Estimates, from a fitted model

Columns: ML-estimated total thermal conductivity [W/(m K)]; ML-estimated θ_D [K]
F16K6Mn4Sn 1.54, 360
Ba2BrH3O6 (space group P-62m, No. 189) 1.10, 257
Co8.32Ni0.68S8 6.8, 428
O12Sc5Yb3 5.2, 527
S10Zn4Zr3 1.65, 289
Ca3Ge3O12W 1.68, 368
K2Re3Se6 1.73, 156
ordered Al0.5In0.5Sb 7.0, 244
F4GaLi 4.91, 452
BaBiCaFO3 (space group P4/nmm, No. 129) 1.25, 281
Cs2Se4Zn3 0.85, 183
Cs2F3Na 0.76, 213
Ca2Fe6P6Sr 4.92, 405
La0.9Y0.1ErS3 1.26, 280
As4EuSe7 0.87, 190
H2O9Te2Zn2 2.98, 401
CoSbTb 2.17, 280
CdS0.92In0.08 4.35, 212
Br4InLa 0.457, 143
Cu3S6Te6V8 2.03, 254
HgTe2 0.86, 143
BaGa2SiSe6 0.65, 220
Ge0.74Sn0.26O2 27.5, 657
Zn0.7Mn0.3S 4.64, 311
Ga1.85Cu0.1Se2.9 2.27, 242
VNiGe 5.4, 419
BaGdIO 1.29, 176
CuBi0.95Ag0.05S2 0.478, 219
H6N4W 3.64, 294
Cd3AgBr3As2 0.64, 160
CaZrSe3 1.30, 258
CsBSe2 1.24, 119